Properties predicted by machine learning for real and hypothetical materials (not first-principles results).

ML-r²SCAN predicts that SrSc2ZnF10 (space group I422) (calculated at 300 K) has an isochoric volumetric heat capacity of 2.78 MJ/(m³ K).
ML-r2SCAN+rVV10 predicts that Ga12GeSe11 (space group P1) (calculated at 300 K) has a lattice thermal diffusivity α_L of 4.5 mm²/s.